Learned estimates of DFT results for known or invented materials (not first-principles results):

[ML-r2SCAN] Cs4B3Bi3 [P21]: high-frequency dielectric constant ε_∞ (r2SCAN) = 5.89
[ML-r2SCAN] Mg8Zn7SnTe4S12 [P1]: high-frequency dielectric constant ε_∞ (r2SCAN) = 5.35
[ML-r2SCAN] ordered Cs0.2Rb0.8F [C2/m]: optical permittivity ε_opt = 2.09
[ML-HSE06] ZnSb2F12 [C2]: optical permittivity ε_opt = 2.14
[ML-r2SCAN] Nb3Ir4Al2Sb3 [P-43m]: high-frequency dielectric constant ε_∞ (r2SCAN) = 19.6
[ML-HSE06] ordered Ba2Zn0.5Hg1.5AsP3O10 [P2/m]: optical permittivity ε_opt = 3.17
[ML-r2SCAN] TiMnCdTeF12 [R-3]: high-frequency dielectric constant ε_∞ (r2SCAN) = 2.54
[ML-r2SCAN and r2SCAN+rVV10] Al15Cd2Si2Ag7Se12S20 [I-4]: optical permittivity ε_opt = 5.22
[ML-r2SCAN] K8As2Se [Immm]: high-frequency dielectric constant ε_∞ (r2SCAN) = 5.09
[ML-r2SCAN and r2SCAN+rVV10] FrRb2Sn3Sb3 [P63mc]: optical permittivity ε_opt = 10.3
[ML-HSE06] MgTi(BO3)2 [P-31c]: optical permittivity ε_opt = 3.68
[ML-r2SCAN] Ca5Zr3F22 [P21212]: optical permittivity ε_opt = 2.44
[ML-HSE06] MgZr2NbO3N3 [R3]: optical permittivity ε_opt = 6.03
[ML-HSE06] GaTaO4 [I41md]: optical permittivity ε_opt = 4.38
[ML-HSE06] SrIn2O4 [Pnma]: optical permittivity ε_opt = 4.00
[ML-r2SCAN] ordered Cs0.5Li0.5GaO2 [P-1]: optical permittivity ε_opt = 3.05